Estimates, from a fitted model

compound | ML-estimated band gap [eV]
ZnSiAg₂Se₄ is 2.36
MnBi2S4 (R-3m) is 0.78
Zn0.0028Al0.2772In0.04Ga0.68N is 3.71
AgAlGeSe₄ is 2.22
Sr3N4 is 0.51
Eu3Sc4S9 is 1.61
Cs2KSnS4 is 3.02
GaY₄AsS₉ is 2.23
Bi0.24Sc1.76Se3 is 1.03
AgHg(PSe3)2 is 1.73
Ga₃Te₁.₈₅Se₁.₁₅ is 1.60
BaTa₀.₅Nb₁.₅O₆ is 3.42
InRbAs₂O₇ is 4.08
Gd₂Si₂S₂Se₅ is 2.35
CaAgP₀.₇As₀.₃ is 0.67
Ti₂BaCaN₄ (P4mm, No. 99) is 1.67
Ga2OBr2 (Cmcm) is 3.47
LiErSe₁.₉₄S₀.₀₆ is 2.78
Sc₀.₁₁Ga₀.₈₉P is 2.09
Sn₀.₅Ca₀.₅S is 1.58
RbYbZnO3 is 3.72
Hf₀.₈Ti₀.₂O₂ is 3.79
SrSe₃ is 1.55
HRhO₂ is 2.05
SrGeS₃ is 3.04
CsHSe is 3.66
CaEu₂Ge₂Se₆O is 1.94
Al0.8In0.2P is 2.41
GaLaBa₂O₅ is 4.89
Ba3Fe2MoO9 (I4/m) is 1.65
MgS₀.₉₂Se₀.₀₈O₄ is 7.70
CuCO₀.₁S₀.₉NI₀.₀₄ is 3.74